# Surrogate-model predictions for known or invented materials

Within an ML model of the study of adsorption in HSE06 (starting from r²SCAN's structures), a H-phase Ti$_{2}$AlN(10$\bar{1}$2) slab is found to have a hydrogen adsorption energy calculated with the HSE06 hybrid functional of -1.3 eV.
Within ML-r²SCAN, the (010) surface of Sr2CoPd2As3 in Cm is found to have an energy of hydrogen adsorption with the regularized-restored SCAN (r²SCAN) functional of -0.3 eV.
a Mn$_{5}$ScSb$_{3}$(10$\bar{1}$0) slab in #193 was studied in ML-BEEF-vdW, on RPBE's structures, where its BEEF-vdW-computed energy of adsorption for CO equals -1.4 eV.
The (213) surface of V3Cu4 in I4/mmm was studied in ML-RPBE, where its E$_{ads}$(N) from RPBE equals -1.9 eV.